Rough figures, taken from calculations and perturbed at random

monoclinic HfO2 (space group P21/c), fluorine in place of one oxygen atom paired with an Y_Hf substitution | approximate HSE06 (remark: at or just beyond a band edge in HSE06) | thermodynamic -1/-2 level above the valence band 6.16 eV
HfZrO4 (space group Pc), substitutional Sr on the Hf sublattice paired with substitutional Y on the Hf sublattice, an ordered alloy | approximate HSE06 (remark: the host may rearrange around Sr_Hf–Y_Hf(+2); the host may rearrange around Sr_Hf–Y_Hf(+1)) | +2/+1 charge-state transition energy above the VBM 0.17 eV
monoclinic ZrO2, Ti_Zr substitutional defect immediately neighbouring one Hf atom in place of a host Zr atom | approximate HSE06 | complex binding energy for total charge -2 0.24 eV
β-Ga2O3, sulfur in place of one oxygen atom beside an aluminum atom occupying a gallium site | approximate HSE06 | +2/0 level, VBM-referenced 2.02 eV
α-Al2O3 (space group R-3c), complex of a Hf atom occupying an Al site and Zn on the Al site | approximate HSE06 | binding energy for Hf_Al(+1) + Zn_Al(0) → Hf_Al–Zn_Al(+1) 0.2 eV
zinc-blende SiGe, vacant silicon site next to a H_i interstitial, an ordered alloy | approximate HSE06 | binding energy (Fermi level at the conduction band's bottom) 1.1 eV
bixbyite In2O3, Zr at a site normally held by In and Mg occupying one In site on neighbouring sites | approximate HSE06 | binding energy (positive if they attract) (between neutral defects) 2.35 eV
Si2N2O (space group Cmc21), vacancy of O next to a vacancy of Si | approximate HSE06 (remark: v_Si can rearrange into a lower defect) | binding energy of the pair in charge state 0 3.11 eV
wurtzite AlN, Ti_Al substitution | approximate HSE06 | transition level above valence band (0/-1) 4.92 eV
rutile SnO2 (space group P42/mnm), nearest-neighbour configuration of the H_i defect and a vacancy on the Sn sublattice | approximate HSE06 (remark: the host may rearrange around v_Sn–H_i(0); v_Sn–H_i can rearrange into a lower defect; v_Sn(0) can rearrange into a lower defect; the host may rearrange around v_Sn(0); v_Sn can rearrange into a lower defect) | binding energy in the neutral charge state 2.97 eV
beta-Si3N4, complex of substitutional Mg on the Si sublattice and a H interstitial | approximate HSE06 | neutral-state association energy 3.97 eV
wurtzite ZnO (space group No. 186), interstitial vanadium diffusion, charge state +3, unpaired electrons: 2 | approximate r²SCAN (remark: In r2SCAN a form with the displaced host atom further from the guest, or the host further rearranged, lies up to 0.3 eV below the lowest compact form) | 3D migration barrier 1.19 eV
BN (space group F-43m), S_N with a neighbouring V_N carrying total charge +2, zinc-blende | approximate HSE06 | energy barrier for diffusion (excluding formation) (in all three dimensions) 7.34 eV
MoS2 (space group P63/mmc), mobile interstitial Fe carrying total charge 0, bulk 2H, unpaired electrons: 2 | approximate r2SCAN (remark: By the program's test, r2SCAN's top is a crossing of two electronic states, and not a smooth saddle; In r2SCAN, at the highest saddle, 1.0 electrons are in levels that lie above the host's conduction edge or under 0.15 eV below it, so they may be the host's, and the defect may not hold this charge there) | migration barrier (within the (0 0 1) plane) 0.64 eV
MgO (space group Fm-3m), N on O's site next to a vacancy of Mg | approximate HSE06 (remark: N_O–v_Mg can rearrange into a lower defect) | neutral-state association energy 2.02 eV
α-quartz SiO2, single F atom replacing O and C at a site normally held by O side by side | approximate HSE06 (remark: C_O–F_O(-1) has rearranged away from the named sites) | binding energy (positive if they attract) (C_O(0) + F_O(-1) → C_O–F_O(-1)) 5.02 eV